| Formula | Symmetry | Case | Method | Remark | Trap level E_t − E_v (+1/0) [eV] |
|---|---|---|---|---|---|
| Mg2SnGeP4 | #82 | Pt-for-Sn substitution | ML-HSE06 | further charges may be stable | 0.55 |
| MgHf2O5 | Cmcm | Cl on O's site | ML-HSE06 | further charges may be stable | 5.39 |
| MgO | #225 | H interstitial defect | ML-HSE06 | further charges may be stable | 4.84 |
| Bi8IrO15 | #8 | Bi interstitial | ML-r²SCAN with HSE06 band edges | further charges may be stable | 1.34 |
| Sr(BF4)2 | #12 | vacant B site | ML-HSE06 | further charges may be stable | 2.48 |
| Sc3InAs2N2 | #8 | Co-for-Sc substitution | ML-HSE06 | further charges may be stable | 0.01 |
| GaAl2As3 | #9 | Si-for-Ga substitution | ML-HSE06 | further charges may be stable | 2.02 |
| WSeS | P63mc | Ta on W's site | ML-r²SCAN+rVV10 with HSE06 band edges | further charges may be stable | 0.01 |